Neural-network predictions for known or invented materials

* TbZn(110) on Na2PtO2(001): ML-r2SCAN+rVV10 with HSE06 band edges (remark: this method failed a lab check; 4f levels left out) electron barrier 0.85 eV
* Pm-3m ScRh3(110) on Pm-3m SrTiO3(110): ML-r2SCAN+rVV10 with HSE06 band edges (remark: this method failed a lab check) electron barrier 0.25 eV
* Pt2Ge3(100) on LaTaO4(100): ML-r2SCAN+rVV10 with HSE06 band edges (remark: this method failed a lab check) electron barrier 1.02 eV
* PdTe(10-10) on TiO2(100) [P42/mnm]: ML-r2SCAN+rVV10 with HSE06 band edges (remark: this method failed a lab check) electron barrier 0.61 eV
* In(110) on Sb2Se3(100): ML-r2SCAN+rVV10 with HSE06 band edges (remark: this method failed a lab check) electron barrier 0.18 eV
* monoclinic MoO2(10-1) on BaSb2O6(11-20): ML-r2SCAN+rVV10 with HSE06 band edges (remark: this method failed a lab check) electron barrier 1.15 eV
* MnSb(10-10) on Ba2MgWO6(110), lattice match 3: ML-r2SCAN+rVV10 with HSE06 band edges (remark: this method failed a lab check) electron barrier 0.44 eV
* Ti(0001) on Ca2GeO4(100): ML-r2SCAN+rVV10 with HSE06 band edges (remark: this method failed a lab check) electron barrier 0.43 eV
* rock-salt NbN(100) on SrBi2Ta2O9(100): ML-r2SCAN+rVV10 with HSE06 band edges (remark: this method failed a lab check) electron barrier 0.69 eV
* LaS(100) on Ba2BSbO6(10-14) [R-3]: ML-r2SCAN+rVV10 with HSE06 band edges (remark: this method failed a lab check) electron barrier 0.57 eV
* RhSi(100) on CsAuCl3(001): ML-r2SCAN+rVV10 with HSE06 band edges (remark: this method failed a lab check) electron barrier 0.10 eV
* Pt2Si(112) on AgInTe2(110): ML-r2SCAN+rVV10 with HSE06 band edges (remark: this method failed a lab check) electron barrier 0.10 eV